Estimates, from a fitted model

# ML-estimated thermal conductivity [W/(m K)]; ML-estimated volume per atom [Å³/atom]; ML-estimated bulk modulus [GPa]
Bi2MoO6Sr 1.57, 14.94, 76
In2K2Se4Sm2Te3 0.70, 32.3, 23.2
NbVO4 [C2/m] 2.82, 12.40, 157
Zn0.05Mg0.95CO3 6.3, 9.33, 113
HRe3Te4 2.90, 23.2, 34.9
As3Cu 4.58, 21.1, 68
CoCs2Te2 0.73, 41.1, 15.2
Sb2Se5 0.96, 27.6, 20.8